Calculated results with some random noise added

According to approximate HSE06, an Al_Si substitution next to a boron atom occupying a silicon site in 4H-SiC has a reaction energy gain for Al_Si(-1) + B_Si(0) → Al_Si–B_Si(-1) of 0.5 eV.